Surrogate-model predictions

## cubic ScS(100)/rhombohedral Cs2O(0001) junction
estimated r2SCAN+rVV10 results
remark: this method failed a lab check: work of separation
work of separation: 0.3 J/m²

## hexagonal PtSn(10-11)/trigonal ZrTe2(0001) junction
estimated r2SCAN+rVV10 results
work of separation: 0.96 J/m²

## bct In(001)/orthorhombic ScAlN2(010) [wurtzite (10-10)] junction
estimated r2SCAN+rVV10 results
remark: this method failed a lab check: work of separation
work of separation: 1.4 J/m²

## orthorhombic BaAg2(011)/cubic NdSe(100) junction
estimated r2SCAN+rVV10 results
work of separation: 0.72 J/m²

## cubic YP(100)/cubic BaNbO3(110) junction
estimated r2SCAN+rVV10 results
work of separation: 1.12 J/m²

## Fm-3m YH2(110) on P63/mmc Na3As(10-10)
estimated r2SCAN+rVV10 results
remark: this method failed a lab check: work of separation
work of separation: 0.86 J/m²

## TiSi2(021) (Cmcm)/orthorhombic MoO3(100) junction
estimated r2SCAN+rVV10 results
remark: this method failed a lab check: work of separation
work of separation: 1.72 J/m²

## cubic Co2MnSi(110)/monoclinic NbAs2(001) junction
estimated r2SCAN+rVV10 results
work of separation: 3.14 J/m²

## tetragonal Y2BiO2(001)/cubic CaS(100) junction
estimated r2SCAN+rVV10 results
remark: this method failed a lab check: work of separation
work of separation: 1.09 J/m²

## cubic PtAl(111)/hexagonal YGa2(0001) junction
estimated r2SCAN+rVV10 results
work of separation: 4.07 J/m²

## orthorhombic ScGe(001)/cubic BaNbO3(100) junction
estimated r2SCAN+rVV10 results
work of separation: 1.64 J/m²

## rhombohedral PdCoO2(0001)/cubic RhSi(111) junction
estimated r2SCAN+rVV10 results
work of separation: 4.4 J/m²

## A15 Nb3Au(110)/orthorhombic GeS(001) junction
estimated r2SCAN+rVV10 results
remark: this method failed a lab check: work of separation
work of separation: 3.21 J/m²

## hexagonal Y5Ge3(0001)/MAX-phase V2GaC(0001) junction
estimated r2SCAN+rVV10 results
work of separation: 3.32 J/m²

## TiN(001) on a scheelite-type LiYF4(112) substrate
estimated r2SCAN+rVV10 results
remark: this method failed a lab check: a work of adhesion's change between two substrates
work of separation: 1.02 J/m²

## P63/mcm Sc5Ge3(10-10) on Pnma CoB(110)
estimated r2SCAN+rVV10 results
work of separation: 4.24 J/m²